{"formula": "Ta (110) in contact with delafossite-structured CuAlO2 (01−12)", "xc": "ML-r²SCAN+rVV10 with HSE06 band edges", "n-type Schottky barrier height [eV]": 1.77}
{"formula": "CdS0.4375Se0.4375Te0.125/AlAs0.125P0.1875Sb0.6875 heterojunction (substrate: GaSb(001))", "xc": "ML-HSE06+SOC", "remark": "this method failed a lab check", "valence band step from AlAs0.125P0.1875Sb0.6875 to CdS0.4375Se0.4375Te0.125 [eV]": -0.98}
{"formula": "W5CIr4", "sg": "No. 123", "xc": "ML-DFT-r2SCAN", "bulk modulus B0 [GPa]": 357}
{"formula": "SrCaSn", "sg": "No. 62", "case": "Li-on-Sr substitution", "xc": "ML-DFT-HSE06", "remark": "further charges may be stable", "(0/-) level relative to the valence band maximum [eV]": 0.00}
{"formula": "Rb4TeSe", "sg": "No. 123", "xc": "ML-r²SCAN+rVV10", "bulk modulus B0 [GPa]": 14.3}
{"formula": "Au", "case": "dilute Si dopant", "xc": "ML-DFT-r2SCAN", "solution energy referenced to the solute's elemental chemical potential [eV]": 0.98}
{"formula": "Li(110) on PbF2(111) (fluorite structure)", "xc": "ML-r²SCAN+rVV10 with HSE06 band edges", "n-type Schottky barrier height [eV]": 1.33}
{"formula": "Na2BiSbSe4", "sg": "No. 14", "xc": "ML-DFT-HSE06", "predicted electronic band gap [eV]": 1.47}
{"formula": "Si0.58Zr0.23Ta0.19O2.095 glass", "xc": "ML-DFT-r2SCAN", "remark": "a learned potential made the glass", "ε(0)": 8.0}
{"formula": "Sc12ZnAl3", "sg": "P4/mmm", "case": "(310) surface", "xc": "ML-DFT-r2SCAN", "E_surf [J m-2]": 1.38}
{"formula": "CuCaCl4·4H2O", "sg": "No. 2", "xc": "ML-r²SCAN+rVV10 and HSE06", "ε∞": 2.69}
{"formula": "Sn12Sb6Se2S", "sg": "No. 164", "xc": "ML-r²SCAN+rVV10", "predicted electronic band gap [eV]": 0.00}
{"formula": "ZnCdPt8Se8S2", "sg": "No. 8", "case": "O-on-Se substitution", "xc": "ML-r²SCAN with HSE06 band edges", "remark": "further charges may be stable", "(+/0) level relative to the valence band maximum [eV]": 0.13}
{"formula": "RuPdPt14", "sg": "No. 123", "case": "(001) surface plane", "xc": "ML-DFT-r2SCAN", "E_surf [J m-2]": 1.92}
{"formula": "Cu63Sn", "sg": "No. 225", "xc": "ML-DFT-r2SCAN", "bulk modulus B0 [GPa]": 161}
{"formula": "Mn2HfAl", "sg": "No. 225", "case": "(111) surface plane", "xc": "ML-DFT-r2SCAN", "work function Φ [eV]": 3.67}
{"formula": "Sn2GeAsP2", "sg": "R3m", "xc": "ML-DFT-r2SCAN", "rigidity modulus [GPa]": 24.5}
{"formula": "Ti3GeN", "sg": "No. 63", "xc": "ML-DFT-PBEsol", "bulk resistivity at room temperature [micro-ohm cm]": 29.5}
{"formula": "Cu2InAlTe4", "sg": "No. 82", "case": "Ge-on-Cu substitution", "xc": "an ML model of the study of a defect (r²SCAN+rVV10, against HSE06's band edges)", "remark": "further charges may be stable", "formation energy of the defect with the Fermi level at mid-gap, under growth conditions that favour it [eV]": 1.55}
{"formula": "Ta4CuGaC2", "sg": "R3m", "xc": "ML-DFT-r2SCAN", "predicted electronic band gap [eV]": 0.00}
{"formula": "Ti6PuN2", "sg": "No. 136", "case": "(201) surface plane", "xc": "ML-DFT-r2SCAN", "work function Φ [eV]": 3.48}
{"formula": "Ta5Mo4Ga", "sg": "P4/mmm", "xc": "ML-DFT-r2SCAN", "bare plasma frequency ωpl [eV]": 4.40}
{"formula": "ScAu deposited on diamond (110)", "xc": "ML-r²SCAN with HSE06 band edges", "remark": "this method failed a lab check", "n-type Schottky barrier height [eV]": 4.38}
{"formula": "amorphous Si7Ge5Se72S16", "xc": "ML-r²SCAN+D3", "remark": "a learned potential made the glass", "predicted gap without tail states [eV]": 1.82}
{"formula": "CsAl3Tl2F12", "sg": "No. 63", "xc": "ML-DFT-r2SCAN", "mh [m0]": 8.3}
{"formula": "Mg7Rh2Au2", "sg": "No. 139", "xc": "ML-DFT-r2SCAN", "predicted electronic band gap [eV]": 0.00}
{"formula": "ZnxMg1−xSe (x = 0.75)/In0.3125Al0.6875As0.875P0.125 heterojunction (substrate: GaAs(001))", "xc": "ML-HSE06+SOC", "remark": "this method failed a lab check", "conduction band step from Zn0.75Mg0.25Se to In0.3125Al0.6875As0.875P0.125 [eV]": 0.15}
{"formula": "amorphous Si47Al37Ca16 oxynitride with 22% N", "xc": "ML-r²SCAN with HSE06's shift", "remark": "a learned potential made the glass; this method failed a lab check", "predicted optical gap E_opt from Tauc extrapolation [eV]": 5.52}
{"formula": "a-SiO2/(Ac,Ba)Ox/a-HfO2 (Ac:Ba = 75:25 in the interlayer)", "xc": "ML-DFT-r2SCAN", "remark": "a learned potential made the glass; this method failed a lab check; the HfO2 is largely crystalline", "gate threshold voltage shift [V]": -0.826}
{"formula": "Li8BaGa4", "sg": "P3", "case": "neutral Ga vacancy, Ga-rich", "xc": "ML-DFT-r2SCAN", "ΔEf [eV]": 1.32}
{"formula": "NaHF2", "sg": "P4/mbm", "case": "(001) surface", "xc": "ML-DFT-r2SCAN", "ionisation energy [eV]": 8.40}
{"formula": "Na2Ti(BO3)2", "sg": "No. 148", "xc": "ML-r²SCAN+rVV10", "bulk modulus B0 [GPa]": 93}